# Learned estimates of DFT results for real and hypothetical materials

Calculations on the hexagonal molybdenum mononitride (112̄0)/C15 ScNi₂(100) interface with ML-r2SCAN+rVV10 (remark: this method failed a lab check) yield a work of interfacial separation of 4.06 J m-2. Calculations on the CaFe2O4-type strontium yttrium oxide (100)/rhombohedral Bi₂Te₂S(0001) interface with ML-r2SCAN+rVV10 (remark: this method failed a lab check) yield a work of interfacial separation of 0.31 J m-2. With ML-r2SCAN+rVV10, we obtain for Fm-3m Li2Se(111) on P2/c GdTaO4(001) (remark: this method failed a lab check) a work of interfacial separation of 0.63 J m-2. Calculations on the orthorhombic YGe₃(010)/tetragonal InGaAs₂(001) [zincblende (100)] interface, lattice match 3 with ML-r2SCAN+rVV10 (remark: this method failed a lab check) yield a work of interfacial separation of 1.85 J m-2. With ML-r2SCAN+rVV10, we obtain for the monoclinic copper germanium selenide (010)/monoclinic strontium metasilicate (101̄) interface (remark: this method failed a lab check) a work of interfacial separation of 0.67 J m-2. Calculations on Pnma CsPbBr3(010) on Pm-3m LaSn3(111) with ML-r2SCAN+rVV10 (remark: this method failed a lab check) yield a work of interfacial separation of 0.72 J m-2. Calculations on the cubic titanium carbide (100)/kagome CoSn(0001) interface with ML-r2SCAN+rVV10 (remark: this method failed a lab check) yield a work of interfacial separation of 2.93 J m-2. With ML-r2SCAN+rVV10, we obtain for the rutile ruthenium dioxide (110)/cubic lithium chloride (100) interface (remark: this method failed a lab check) a work of interfacial separation of 0.63 J m-2.